A machine-learned model estimated all of the following values to approximate the stated functional; they are not calculations or measurements. Some random noise has been added.

Going by ML-predicted r2SCAN, the segregation energy per dopant atom for a single Sn atom replacing Si at the plane of contact between Pt2Ge and Si(111) (remark: an idealized interface) should be about -0.57 eV.
The table lists the ML-predicted r2SCAN solute segregation energy (energy with the dopant at its preferred interface site less that with it in the semiconductor) for the C-on-Si substitution at the interface that SiGe(001) forms with NiSi2 (remark: an idealized interface) as 0.2 eV.
Checked the ML-predicted r2SCAN dopant segregation energy (best interface site relative to the semiconductor interior, negative if the interface is preferred) for Ga at a site normally held by Ge at the interface between Nb and Ge(111) (remark: an idealized interface) and got -0.3 eV.
Using ML-predicted r2SCAN, we find that the best-site segregation energy (interface minus semiconductor interior) for an interface between HfNi2Si2 and Si(001) containing the Li_i defect (remark: an idealized interface) is -1.3 eV.
The segregation energy per atom (most stable interface position minus a position inside the semiconductor) obtained with ML-predicted r2SCAN for a single Zr interstitial at an interface site in the Sn/Si(110) stack (remark: an idealized interface) is -2.8 eV.
For the bulk-to-interface segregation energy for interstitial Ag at the junction of V5Si3 and SiGe(001) (remark: an idealized interface), the ML-predicted r2SCAN value is about -1.7 eV.
Estimated interfacial segregation energy (energy at the preferred interface site, taking the semiconductor interior as zero) for the Ag_i defect at the buried interface of Ni3Si-covered Ge(001) (remark: an idealized interface) (ML-predicted r2SCAN): -2.2 eV.
Modelling B on the Ge sublattice where Ni2Ge (Co2Si type) meets Ge(110) (remark: an idealized interface) with ML-predicted r2SCAN, one finds that the segregation energy per dopant atom is -0.3 eV.
The interface segregation energy (lowest-energy interface site minus semiconductor bulk site) that ML-predicted r2SCAN assigns to one C atom in an interstitial position at the Si(110) face beneath a layer of TiB (remark: an idealized interface) is -3.2 eV.
For reference, the ML-predicted r2SCAN interface segregation energy for S at a site normally held by Si in the interfacial region of Ti3Sb/SiGe(001) (remark: an idealized interface) is -3.1 eV.
The short answer is that the ML-predicted r2SCAN energy of segregation (dopant at the optimal interface site minus dopant in the semiconductor) for F at an interstitial site placed at the Nb6C5-on-Si(111) interface (remark: an idealized interface) is about -1.6 eV.
The ML-predicted r2SCAN functional places the dopant segregation energy (positive if the dopant prefers the semiconductor interior to every interface site) for the S_i defect in the interfacial region of Ru2Si (Co2Si type)/SiGe(110) (remark: an idealized interface) at about -0.7 eV.
